Estimates from a network trained on simulations for materials that may not exist (not calculations).

CsCr₅Te₄S₄ (Cm, monoclinic), 300 K by ML-r2SCAN => heat-capacity-weighted phonon–phonon linewidth in per cent of frequency 1.11
CaInAlTe₂Se₂ (P1, triclinic), 300 K by ML-r2SCAN+rVV10 => heat-capacity-weighted phonon–phonon linewidth in per cent of frequency 3.52
La₂Ta₂O₇F₂ (C2/m, monoclinic), 300 K by ML-r2SCAN => heat-capacity-weighted phonon–phonon linewidth in per cent of frequency 2.28
SrY2Te4 (P4/nbm), at 300 K by ML-r2SCAN+rVV10 => heat-capacity-weighted phonon–phonon linewidth in per cent of frequency 1.91
NiV₃O₈ (C2, monoclinic), 300 K by ML-r2SCAN+U => heat-capacity-weighted phonon–phonon linewidth in per cent of frequency 5.45
BaHfGa₆O₁₂ (R3m, rhombohedral), 300 K by ML-r2SCAN => heat-capacity-weighted phonon–phonon linewidth in per cent of frequency 2.31
Ca₂GdTaO₆ (F4̄3m, cubic), 300 K by ML-r2SCAN => heat-capacity-weighted phonon–phonon linewidth in per cent of frequency 4.07
CuZr(BO₃)₂ (P1, triclinic), 300 K by ML-r2SCAN => heat-capacity-weighted phonon–phonon linewidth in per cent of frequency 1.91